| crystal | functional | interface energy E_int [J/m²] |
|---|---|---|
| WB2 on Si(001), with segregated Au | ML-r2SCAN | 1.56 |